Surrogate-model predictions

With estimated r2SCAN+rVV10, we obtain for Pm-3m BaNbO3(100) on P-3m1 La2O3(0001) (remark: this method failed a lab check: work of separation) a W_sep of 1.34 J/m².